Rough figures, taken from calculations and perturbed at random

[approximate HSE06] 2H-AlN, Hf substituting for Al: energy of the +1/0 transition above the valence band top = 5.18 eV